crystal; space group; case; method; result
Li4CMnO6; C2; -; ML-r2SCAN+U shifted to the HSE06 gap; absorption threshold for vertical transitions at α = 10 μm⁻¹ 4.12 eV
selenious anhydride; P212121; H at an interstitial site; ML-r2SCAN, against HSE06's band edges; deepest defect level measured from the nearest band edge 1.82 eV